TaPd2Cu2 (C2/m) / ML-r2SCAN meta-GGA / ΔE_f: -0.24 eV per atom
Er2TeSI2 (P-4), at 300 K / ML-r²SCAN+rVV10 / κ_lat without phonon-isotope scattering: 1.26 W/m-K
Pm-3m PbTiO3(100)/I41/amd TaBO4(110) interface / ML-r²SCAN+rVV10 with HSE06 band edges / valence band offset ΔE_v (positive if lower in TaBO4): 1.38 eV
Li3SmBi2 (P-3m1) / ML-r2SCAN meta-GGA / ΔE_f: -0.85 eV per atom
YbIrY (Pnma) / ML-r2SCAN meta-GGA / free-carrier plasma frequency: 2.17 eV
Zr(0001)/1L-GeSe contact / ML-r²SCAN+rVV10 with HSE06 band edges (remark: this method failed a lab check) / n-type Schottky barrier: 1.13 eV
Ni(001) on SrO-ended SrTiO3(001) (cubic perovskite structure) / ML-r²SCAN+rVV10 with HSE06 band edges / n-type Schottky barrier: 0.80 eV
amorphous As70Sr30 oxide / ML-HSE06 hybrid DFT (remark: a learned potential made the glass) / estimated electronic gap counting tail states: 4.45 eV
Cmcm V2B3(010)/P-3m1 BaMg2P2(10-11) / ML-r²SCAN+rVV10 (remark: this method failed a lab check) / work of separation: 1.69 J m-2
Tl2PbUS4 (P2/m) / ML-r²SCAN+rVV10 / hole effective mass m_h*: 1.64 m0
Sr3Zn7Ag4 (C2/m) / ML-r2SCAN meta-GGA / free-carrier plasma frequency: 4.27 eV
Sn(100)/1L-MoTe2 contact / ML-r²SCAN+rVV10 / energy per unit area to separate the interface into unrelaxed slabs: 0.42 J m-2
amorphous (Ti0.7Hf0.19Si0.11)O2 / ML-r²SCAN+rVV10 (remark: a learned potential made the glass) / modulus of elasticity in tension: 120 GPa
ErSb in contact with Si(001), with interfacial Ge / ML-r2SCAN meta-GGA / areal energy density of the interface: 1.07 J m-2
amorphous Sb21Ge16Se63 / ML-r²SCAN with HSE06's shift (remark: a learned potential made the glass; this method failed a lab check) / estimated E_Tauc: 1.63 eV
RaTm2Se4 (Pnma), As-on-Se substitution (As_Se) / ML-r²SCAN with HSE06 band edges (remark: further charges may be stable; 4f levels left out) / (−1/0) thermodynamic transition level above the valence band edge: 0.75 eV
Ca2Mg4NiHg2Se8 (-1 1 1) (P-1) / ML-r²SCAN+rVV10 / E_vac − E_VBM: 4.75 eV
CdInAlS4 (I-4) / ML-r2SCAN meta-GGA / shear modulus μ: 18.8 GPa
MnSi in contact with β-Ga2O3(001) / ML-r²SCAN with HSE06 band edges (remark: this method failed a lab check) / n-type Schottky barrier: 0.44 eV
amorphous Si53H31C16 at 1.937 g/cm³ / ML-r²SCAN+rVV10 (remark: a learned potential made the glass) / modulus of elasticity in tension: 74 GPa
MgCu4Sb2 (0 0 1) (P4/mmm) / ML-r2SCAN meta-GGA / workfunction: 4.01 eV
Si2SnS3O3 (P1), (011) surface / ML-r²SCAN+rVV10 / E_surf: 0.60 J m-2
amorphous Al0.8Ge0.2O1.6 on Si / ML-r²SCAN with hybrid band edges (remark: a learned potential made the glass; this method failed a lab check) / electron tunneling barrier: 1.15 eV
R-3m MgAl2Se4(0001)/I41/amd TiO2(112) / ML-r²SCAN+rVV10 (remark: this method failed a lab check) / work of separation: 0.22 J m-2